Machine-learning estimates, not calculations

Im-3m Li(100) on Pnma CoB(001) by estimated r²SCAN+rVV10 => work of separation per unit area 2.71 J m-2
I4/mmm SrGa4(112)/P63/mmc AlTi4N3(0001) by estimated r²SCAN+rVV10 => work of separation per unit area 3.1 J m-2
P2/c GdTaO4(001)/I41/a CaZnF4(001) by estimated r²SCAN+rVV10 => work of separation per unit area 1.72 J m-2
Pnnm RuP2(010)/R-3 MgPdF6(0001) by estimated r²SCAN+rVV10 => work of separation per unit area 2.48 J m-2
Cmcm CaAg(001) on I4/mmm Pa(101) by estimated r²SCAN+rVV10 => work of separation per unit area 2.04 J m-2
Pm-3m K3AuO(110)/Ia-3 Y2O3(110) by estimated r²SCAN+rVV10 => work of separation per unit area 1.26 J m-2
Fm-3m PtIn2(111)/Cmcm YGe3(001) by estimated r²SCAN+rVV10 => work of separation per unit area 1.45 J m-2
P4/mmm TiAl(110)/P-3m1 MgAl2C2(0001) by estimated r²SCAN+rVV10 (remark: this method failed a lab check: work of separation) => work of separation per unit area 1.98 J m-2
Pnma NiGe(101)/Cmcm HfTe5(010) by estimated r²SCAN+rVV10 => work of separation per unit area 0.96 J m-2
Fm-3m Ir(110)/P-3m1 PdTe2(0001) by estimated r²SCAN+rVV10 => work of separation per unit area 2.64 J m-2
Fd-3m ZrMo2(111)/R-3m B6As(01-12) by estimated r²SCAN+rVV10 (remark: this method failed a lab check: work of separation) => work of separation per unit area 4.09 J m-2
Ni(111) on B-ended NbB2(0001) (aluminium diboride structure) by estimated r²SCAN+rVV10 (remark: this method has passed no lab check, and failed one on pairs that react) => interface separation energy 4.73 J m-2
P63/mmc Ru(10-11)/P63/mmc MnAs(10-11) by estimated r²SCAN+rVV10 => work of separation per unit area 3.56 J m-2
R-3m MoB2(10-11)/P63/mmc Ti3Al(10-10) by estimated r²SCAN+rVV10 => work of separation per unit area 5.48 J m-2
P63/mmc PtSn(10-10)/P63/mcm Hf5Si3(10-10) by estimated r²SCAN+rVV10 => work of separation per unit area 3.17 J m-2
P63/mmc Li3As(10-10)/R-3c Fe2O3(0001) by estimated r²SCAN+rVV10 => work of separation per unit area 2.17 J m-2
P6422 TaSi2(0001)/P-3m1 PtS2(0001) by estimated r²SCAN+rVV10 (remark: this method failed a lab check: work of separation) => work of separation per unit area 1.14 J m-2
Fm-3m NaCl(100)/R-3m NaN3(01-12) by estimated r²SCAN+rVV10 => work of separation per unit area 0.24 J m-2
Fm-3m SrO(100)/Pnma SnSe(100) by estimated r²SCAN+rVV10 => work of separation per unit area 0.52 J m-2
P213 RhSi(111)/P42/nmc Nb4O5(201) by estimated r²SCAN+rVV10 => work of separation per unit area 2.41 J m-2
I4/mcm Mo5Si3(100)/I-42d SiO2(001) by estimated r²SCAN+rVV10 (remark: this method failed a lab check: work of separation) => work of separation per unit area 2.26 J m-2
Fm-3m RbBr(100)/Fm-3m K2PtCl6(100) by estimated r²SCAN+rVV10 => work of separation per unit area 0.18 J m-2
P-6m2 TaN(10-11) on P21/c Pb2O3(10-1) by estimated r²SCAN+rVV10 (remark: this method failed a lab check: work of separation) => work of separation per unit area 5.26 J m-2
I-4 ZnAl2Se4(100) on Cmc21 Ca3Ti2O7(100) by estimated r²SCAN+rVV10 => work of separation per unit area 0.36 J m-2